Compound	Symmetry	System	Functional	Remark	Formation energy with the Fermi level at midgap [eV]
Li8Nb7O24Ta	R3	interstitial Cu, in the growth that favours it most	ML-r²SCAN with HSE06 band edges	further charges may be stable	0.55